Rough figures, taken from calculations and perturbed at random.

With approximate PBE0, the Eb for Sc_Hf⁻ + Cuᵢ⁺ → (Sc_Hf-Cuᵢ)⁰ (isolated defects minus complex) for a copper–scandium defect pair (Cuᵢ–Sc_Hf) in monoclinic HfO₂ (P2₁/c) is 0.9 eV.
According to approximate HSE06, the Eb for N_O³⁺ + S_O²⁺ → (N_O-S_O)⁵⁺ (isolated defects minus complex) for N on O's site next to S on O's site in monoclinic HfO2 (P21/c) (remark: N_O–S_O(+5) may not be converged; the host may rearrange around N_O(+3); a level of N_O–S_O may be missing) equals 1.9 eV.
For reference, the approximate r²SCAN Eb for Cᵢ⁰ + Hᵢ⁺ → (Cᵢ-Hᵢ)⁺ (isolated defects minus complex) for interstitial C next to interstitial H in C (Fd-3m) is 3.11 eV.
Turning to La on Zr's site next to N on O's site in monoclinic ZrO2 (P21/c), the approximate PBE0 Eb for La_Zr⁻ + N_O⁺ → (La_Zr-N_O)⁰ (isolated defects minus complex) amounts to about 0.83 eV.
Modelling Ga on Hf's site next to Mg on Hf's site in HfZrO4 (Pc, an ordered alloy) (remark: the host may rearrange around Ga_Hf–Mg_Hf(0); the host may rearrange around Mg_Hf(0)) with approximate PBE0, one finds that the Eb for Ga_Hf⁰ + Mg_Hf⁰ → (Ga_Hf-Mg_Hf)⁰ (isolated defects minus complex) is 0.71 eV.
Approximate HSE06 predicts the Eb for Fermi energy at the conduction band edge (isolated defects minus complex) for a scandium–boron defect pair (Sc_Si–B_C) in 4H-SiC (P6₃mc) (remark: B_C–Sc_Si can rearrange into a lower defect) to be about -1.18 eV.
The Eb for Be_Al⁻ + Va_As⁻ → (Be_Al-Va_As)²⁻ (isolated defects minus complex) obtained with approximate r²SCAN for Be on Al's site next to a vacancy of As in zinc-blende AlAs (F-43m) (remark: the host may rearrange around Be_Al–v_As(-2)) is about 0.08 eV.
Property: Eb for Hf_In⁺ + Oᵢ⁺ → (Hf_In-Oᵢ)²⁺ (isolated defects minus complex); system: Hf on In's site next to interstitial O in InGaZnO4 (P2/m, an ordered alloy); approximate PBE0 value: 0.26 eV.
System: a hydrogen–scandium defect pair (Hᵢ–Sc_Zr) in baddeleyite (ZrO₂); functional: approximate HSE06; Eb for Fermi energy at the conduction band edge (isolated defects minus complex): about -0.26 eV.
For Sn on Ge's site next to a vacancy of Ge in zinc-blende SiGe (F-43m, an ordered alloy) (remark: Sn_Ge–v_Ge(-2) can rearrange into a lower defect; Sn_Ge(0) can rearrange into a lower defect; v_Ge(-3) can rearrange into a lower defect), the Eb for Fermi energy at the conduction band edge (isolated defects minus complex) at the approximate HSE06 level of theory is about 0.6 eV.
Note that the approximate PBE0 Eb for F_O⁺ + Va_O⁰ → (F_O-Va_O)⁺ (isolated defects minus complex) for a vacancy–fluorine defect pair (Va_O–F_O) in tetragonal HfSiO₄ (I4₁/amd) is 0.1 eV.
In approximate HSE06, the Eb for Fermi level at the host's own trapped hole's level (isolated defects minus complex) associated with a zirconium–sulfur defect pair (Zr_Ga–S_O) in β-Ga₂O₃ (remark: S_O–Zr_Ga(+5) may not be converged; the host may rearrange around S_O–Zr_Ga(+5); S_O(+4) may not be converged; the host may rearrange around S_O(+4)) is -1.81 eV.
For Bi on Ge's site next to a vacancy of Ge in diamond-cubic Ge (Fd-3m), the approximate HSE06 Eb for Fermi energy at mid-gap (isolated defects minus complex) is about 1.6 eV.
For a scandium–oxygen defect pair (Sc_Al–O_N) in wurtzite AlN (P6₃mc), the Eb for O_N⁻ + Sc_Al⁰ → (O_N-Sc_Al)⁻ (isolated defects minus complex) expected from approximate PBE0 is 0.27 eV.
Method: approximate HSE06; property: Eb for Fermi energy at the valence band edge (isolated defects minus complex); structure: F on O's site next to La on Hf's site in HfSiO4 (I41/amd); value: about 0.05 eV.
According to approximate HSE06, the Eb for Fermi energy at the valence band edge (isolated defects minus complex) for a vacancy–silicon defect pair (Va_As–Si_In) in CuAu-I ordered InGaAs₂ (ordered alloy) equals about -0.94 eV.
